* Si0.9375Sn0.0625/Ge on Si0.75Ge0.25(001): ML-HSE06 + spin-orbit coupling (remark: this method failed a lab check) conduction band discontinuity ΔEc (positive if higher in Ge) 0.44 eV
* In0.9375Ga0.0625As/In0.8125Al0.0625Ga0.125As on InP(001): ML-HSE06 + spin-orbit coupling (remark: this method failed a lab check) conduction band discontinuity ΔEc (positive if higher in In0.8125Al0.0625Ga0.125As) 0.10 eV
* AlxGa1−xSb (x = 0.5625)–Al0.5Ga0.5As0.25Sb0.75 heterointerface, coherently strained to (001)-oriented Zn0.375Cd0.625Se: ML-HSE06 + spin-orbit coupling (remark: this method failed a lab check) conduction band discontinuity ΔEc (positive if higher in Al0.5Ga0.5As0.25Sb0.75) 0.06 eV
* AlxGa1−xAs (x = 0.25)–In0.5Al0.5As0.875P0.125 heterointerface, coherently strained to (001)-oriented InP: ML-HSE06 + spin-orbit coupling (remark: this method failed a lab check) conduction band discontinuity ΔEc (positive if higher in In0.5Al0.5As0.875P0.125) 0.14 eV
* ZnxMg1−xTe (x = 0.8125)–Hg0.0625Cd0.9375S0.125Se0.5625Te0.3125 heterointerface, coherently strained to (001)-oriented CdS0.75Te0.25: ML-HSE06 + spin-orbit coupling (remark: this method failed a lab check) conduction band discontinuity ΔEc (positive if higher in Hg0.0625Cd0.9375S0.125Se0.5625Te0.3125) -1.37 eV
* In0.125Ga0.875As0.125Sb0.875–InAs1−xPx (x = 0.25) heterointerface, coherently strained to (001)-oriented InAs: ML-HSE06 + spin-orbit coupling (remark: this method failed a lab check) conduction band discontinuity ΔEc (positive if higher in InAs0.75P0.25) -0.57 eV
* In0.4375Al0.5625As0.875P0.125/In0.25Al0.75As on AlAs0.5Sb0.5(001): ML-HSE06 + spin-orbit coupling (remark: this method failed a lab check) conduction band discontinuity ΔEc (positive if higher in In0.25Al0.75As) 0.16 eV
* AlAs1−xPx (x = 0.625)–In0.25Al0.0625Ga0.6875As heterointerface, coherently strained to (110)-oriented GaAs: ML-HSE06 + spin-orbit coupling (remark: this method failed a lab check) conduction band discontinuity ΔEc (positive if higher in In0.25Al0.0625Ga0.6875As) -0.04 eV
* In0.5Ga0.5As0.25P0.75–Si1−xGex (x = 0.25) heterointerface, coherently strained to (001)-oriented InP: ML-HSE06 + spin-orbit coupling (remark: this method failed a lab check) conduction band discontinuity ΔEc (positive if higher in Si0.75Ge0.25) -0.43 eV
* GaAs1−xSbx (x = 0.6875)–AlAs heterointerface, coherently strained to (001)-oriented GaP0.375Sb0.625: ML-HSE06 + spin-orbit coupling (remark: this method failed a lab check) conduction band discontinuity ΔEc (positive if higher in AlAs) -0.05 eV
* GaAs–In0.375Al0.4375Ga0.1875P heterointerface, coherently strained to (110)-oriented GaAs: ML-HSE06 + spin-orbit coupling (remark: this method failed a lab check) conduction band discontinuity ΔEc (positive if higher in In0.375Al0.4375Ga0.1875P) 0.17 eV
* InxAl1−xP (x = 0.0625)–AlxGa1−xP (x = 0.1875) heterointerface, coherently strained to (001)-oriented In0.0625Al0.9375P: ML-HSE06 + spin-orbit coupling (remark: this method failed a lab check) conduction band discontinuity ΔEc (positive if higher in Al0.1875Ga0.8125P) 0.37 eV
* In0.25Ga0.75As/InAs on Zn0.5625Cd0.4375Se(110): ML-HSE06 + spin-orbit coupling (remark: this method failed a lab check) conduction band discontinuity ΔEc (positive if higher in InAs) -0.09 eV
* AlxGa1−xAs (x = 0.5625)–CdS heterointerface, coherently strained to (001)-oriented InP: ML-HSE06 + spin-orbit coupling (remark: this method failed a lab check) conduction band discontinuity ΔEc (positive if higher in CdS) -0.81 eV
* In0.3125Ga0.6875As0.8125Sb0.1875–InxGa1−xAs (x = 0.5625) heterointerface, coherently strained to (110)-oriented Ge: ML-HSE06 + spin-orbit coupling (remark: this method failed a lab check) conduction band discontinuity ΔEc (positive if higher in In0.5625Ga0.4375As) -0.16 eV
* AlAs0.9375Sb0.0625/MgS0.8125Se0.1875 on Ge(110): ML-HSE06 + spin-orbit coupling (remark: this method failed a lab check) conduction band discontinuity ΔEc (positive if higher in MgS0.8125Se0.1875) 0.20 eV